Rough figures, taken from calculations and perturbed at random.

Q: What is the approximate DFT-r2SCAN metastable transition level above valence band (-1/-2) for a nearest-neighbor V_Si–H_i pair in zircon-type HfSiO4? A: about 1.34 eV.
Based on approximate DFT-HSE06, the metastable transition level above valence band (+1/0) for B on Ga's site next to F on N's site in wurtzite GaN (P63mc) is estimated at about 2.29 eV.
For reference, the approximate DFT-HSE06 metastable transition level above valence band (+2/+1) for a nearest-neighbor Cl_O–Mg_Zr pair in baddeleyite (ZrO2) (remark: the host may rearrange around Cl_O–Mg_Zr(+1)) is 0.1 eV.
For a nearest-neighbor F_O–Si_Hf pair in polar orthorhombic HfO2 (Pca21), the metastable transition level above valence band (+1/0) at the approximate DFT-r2SCAN level of theory is about 4.66 eV.
[approximate DFT-HSE06] The metastable transition level above valence band (+1/0) for a nearest-neighbor F_O–F_O pair in wurtzite BeO is 6.71 eV.
[approximate PBE0] The metastable transition level above valence band (+2/+1) for the N_O defect in cubic In2O3 is about 1.9 eV.
The approximate PBE0 functional places the metastable transition level above valence band (0/-1) for a nearest-neighbor Ge_Y–V_O pair in cubic Y2O3 at about 4.3 eV.
Evaluating the metastable transition level above valence band (+1/0) for a nearest-neighbor Cl_O–Mg_Zr pair in baddeleyite (ZrO2) (remark: the host may rearrange around Cl_O–Mg_Zr(+1)) with approximate DFT-r2SCAN gives 0.59 eV.
At the approximate DFT-HSE06 level, the metastable transition level above valence band (-1/-2) for a nearest-neighbor N_O–Y_Hf pair in polar orthorhombic HfO2 (Pca21) is 2.2 eV.
Modelling a nearest-neighbor Ge_Y–Ge_Y pair in cubic Y2O3 (Ia-3) (remark: some electrons of Ge_Y–Ge_Y(-4) may be the host's own; the host may rearrange around Ge_Y–Ge_Y(-4)) with approximate DFT-HSE06, one finds that the metastable transition level above valence band (-3/-4) is about 5.40 eV.
Method: approximate DFT-HSE06; property: metastable transition level above valence band (-1/-2); structure: a nearest-neighbor N_O–Sr_Zr pair in monoclinic ZrO2; value: about 2.6 eV.
For a system consisting of the Ge_Al defect in α-Al2O3 (R-3c), the approximate PBE0 metastable transition level above valence band (-1/-2) is about 7.9 eV.
With exchange and correlation described by approximate DFT-r2SCAN, the metastable transition level above valence band (-2/-3) for a nearest-neighbor F_O–P_Si pair in zircon (ZrSiO4) is 5.3 eV.
